Rough figures, taken from calculations and perturbed at random

formula, case, method, remark, position of the +1/0 level above the VBM [eV]
monoclinic HfO2, Y substituting for Hf beside Lu at a Hf site, approximate HSE06, the host may rearrange around Lu_Hf–Y_Hf(+1), 0.58